ML-r2SCAN predicts that melt-quenched amorphous Si22.8Mg17Sc1.7O45N13.4 (remark: a learned potential made the glass) has a formation energy of -2.5 eV/atom.
ML-r2SCAN+D3 predicts that melt-quenched amorphous AsS (atomic ratio As:S = 23:77) (remark: a learned potential made the glass) has a formation energy of 0.0 eV/atom.
ML-r2SCAN+D3 predicts that melt-quenched amorphous AsSbTe (atomic ratio As:Sb:Te = 63:20:17) (remark: a learned potential made the glass) has a formation energy of 0.1 eV/atom.
ML-r2SCAN predicts that melt-quenched amorphous Sc19.7Si13.8La3.7O62.8 (remark: a learned potential made the glass) has a formation energy of -3.4 eV/atom.